A fitted model's guesses for known or invented materials.

According to ML-r2SCAN+rVV10, Si14H12Br2N2O (space group P-1) has an electron effective mass m* of 1.85 m_0.
At the ML-HSE06 level, Rb2HfCl2F4 (space group I4/mmm) shows an estimated band gap of 7.25 eV.
According to ML-r2SCAN, Ba2AlTaO6 (space group R-3m) has a bulk modulus K of 142 GPa.
At the ML-PBEsol level, CaY9Ti3FeN3 (space group P-4m2) shows a bulk modulus K of 68 GPa.
At the ML-HSE06 + spin-orbit coupling level, the InAs/Al0.8125Ga0.1875As0.375Sb0.625 heterojunction, pseudomorphic on InP(001) (remark: this method failed a lab check) shows a conduction band offset of the second layer with respect to the first layer of 1.15 eV.
According to ML-r2SCAN+rVV10, Pt2Se (space group P-1) has an estimated band gap of 0.00 eV.
According to ML-r2SCAN with HSE06's shift, amorphous Zr50Si35Al15 oxide (remark: a learned potential made the glass; this method failed a lab check) has an estimated Tauc band gap of 5.47 eV.
At the ML-HSE06 level, the point defect Sr(Be) in ordered BeSn0.5Si0.5As2 (space group I-4) (remark: further charges may be stable) shows an acceptor ionization energy (0/-) of 1.58 eV.
According to ML-r2SCAN, glassy 56.8Ta2O5-23.4Nb2O5-19.8SrO (mol%) (remark: a learned potential made the glass) has a total dielectric constant (electronic + ionic) of 19.4.
According to ML-r2SCAN, the (211) surface of Mo3In3Si4 (space group Im-3m) has a vacuum work function of 4.32 eV.
According to ML-r2SCAN, Pr2As5Ru6Au (space group R-3m) has a G of 64 GPa.
At the ML-r2SCAN level, RuNi5Al2 (space group P4/mmm) shows a G of 96 GPa.
According to ML-r2SCAN+rVV10, a (100)-oriented LiIn3S5 surface (space group P2_1/c) has an ionization potential (IP) of 6.49 eV.
According to ML-r2SCAN, crystalline ScN on a-HfO2 (remark: a learned potential made the glass; this method failed a lab check) has a metal gate effective work function of 4.07 eV.
At the ML-HSE06 + spin-orbit coupling level, the AlAsSb (Sb content 68.75%)/In0.8125Al0.1875As0.6875P0.3125 heterojunction, pseudomorphic on GaSb(110) (remark: this method failed a lab check) shows a conduction band offset of the second layer with respect to the first layer of -1.07 eV.
At the ML-r2SCAN+rVV10 level, two-layer SnNiTe5 (remark: this method failed a lab check) shows a work of separation of 0.438 J m-2.